Machine-learning estimates, not calculations

{"compound": "silver(001) deposited on matlockite-structured lanthanum oxybromide (001)", "method": "estimated r2SCAN+rVV10", "remark": "this method failed a lab check: a work of adhesion's change between two substrates", "work of separation [J m-2]": 0.43}
{"compound": "monoclinic tantalum diarsenide (20-1)/tetragonal HfSiS(001) interface", "method": "estimated r2SCAN+rVV10", "work of separation [J m-2]": 0.84}
{"compound": "loellingite iron diarsenide (101)/tetragonal cadmium tin arsenide (100) interface", "method": "estimated r2SCAN+rVV10", "work of separation [J m-2]": 1.17}
{"compound": "cubic yttrium phosphide (100)/rhombohedral nickel subsulfide (10-11) interface", "method": "estimated r2SCAN+rVV10", "work of separation [J m-2]": 1.79}
{"compound": "kagome CoSn(10-10)/Mn5Si3-type Y5Si3(10-10) interface", "method": "estimated r2SCAN+rVV10", "work of separation [J m-2]": 2.79}
{"compound": "tetragonal pentaniobium trisilicide (101)/hexagonal Pd2Ge(11-21) interface", "method": "estimated r2SCAN+rVV10", "work of separation [J m-2]": 3.56}
{"compound": "B2 YAg(110)/β-Mo2N(101) interface", "method": "estimated r2SCAN+rVV10", "work of separation [J m-2]": 3.16}
{"compound": "cubic vanadium nitride (100)/orthorhombic Zr3AlN(001) interface", "method": "estimated r2SCAN+rVV10", "work of separation [J m-2]": 2.93}
{"compound": "wolframite indium niobate (010)/orthorhombic tin sesquisulfide (001) interface", "method": "estimated r2SCAN+rVV10", "work of separation [J m-2]": 0.4}
{"compound": "tantalum nitride (10-10) (P-62m)/bcc cesium(110) interface", "method": "estimated r2SCAN+rVV10", "work of separation [J m-2]": 1.13}
{"compound": "hexagonal beryllium(0001)/cubic germanium(111) interface", "method": "estimated r2SCAN+rVV10", "remark": "this method failed a lab check: work of separation", "work of separation [J m-2]": 2.13}
{"compound": "I-42d CuGaSe2(110) on Fm-3m Na2Se(110)", "method": "estimated r2SCAN+rVV10", "work of separation [J m-2]": 0.48}
{"compound": "tetragonal PdHg(101)/cubic TbHg(110) interface", "method": "estimated r2SCAN+rVV10", "work of separation [J m-2]": 2.21}
{"compound": "chalcopyrite-type CuPN2(101)/tetragonal strontium orthotitanate (001) interface", "method": "estimated r2SCAN+rVV10", "work of separation [J m-2]": 1.5}
{"compound": "Fm-3m Pt(100) on F-43m CdS(111)A", "method": "estimated r2SCAN+rVV10", "remark": "this method failed a lab check: work of separation", "work of separation [J m-2]": 2.12}
{"compound": "kagome CoSn(10-10)/Heusler Co2FeSi(110) interface", "method": "estimated r2SCAN+rVV10", "work of separation [J m-2]": 3.45}